formula	space group	theory	refractive index along the c axis at 589 nm
LaZnInTeS₃	C2/c, monoclinic	ML-r2SCAN+rVV10 shifted to the HSE06 gap	2.95
CsNa₄TlAg₂Br₄Cl₄	Cmcm, orthorhombic	ML-r2SCAN shifted to the HSE06 gap with spin–orbit coupling	1.86
SrThN₂ (strontium thorium nitride)	R-3m, rhombohedral	ML-r2SCAN shifted to the HSE06 gap with spin–orbit coupling	2.75
Rb2SeO2	Cmc21	ML-r2SCAN+rVV10 shifted to the HSE06 gap	1.72
Ba₂SnVO₆ (barium tin vanadium oxide)	Pmc2₁, orthorhombic	ML-r2SCAN+U shifted to the HSE06 gap	2.18
Th₂N₂S	P-3m1, trigonal	ML-r2SCAN shifted to the HSE06 gap	2.73
Na2HfP2	P-3m1	ML-r2SCAN shifted to the HSE06 gap	3.51
ScCrIrO₆ (scandium chromium iridium oxide)	P-31c, trigonal	ML-r2SCAN+U shifted to the HSE06 gap	2.33
Rb4Ta2Te11	Pca21	ML-r2SCAN+rVV10 shifted to the HSE06 gap	3.59
strontium tellurite	Pnma, orthorhombic	ML-r2SCAN shifted to the HSE06 gap	1.94
BaCoMn₃O₈ (barium cobalt manganese oxide)	R-3m, rhombohedral	ML-r2SCAN+U shifted to the HSE06 gap	2.13
Cs2CaI2F2	R3	ML-r2SCAN shifted to the HSE06 gap with spin–orbit coupling	1.75
Fr5BaH7	Cmcm	ML-r2SCAN shifted to the HSE06 gap	1.89
RbTmZnTe₃ (rubidium thulium zinc telluride)	Cmcm, orthorhombic	ML-r2SCAN+rVV10 shifted to the HSE06 gap	2.87
Sr₅Sb₂OS	P4/mmm, tetragonal	ML-r2SCAN+rVV10 shifted to the HSE06 gap	2.90
Ra₃Sc₂MoO₉ (radium scandium molybdenum oxide)	P-3m1, trigonal	ML-r2SCAN shifted to the HSE06 gap	2.29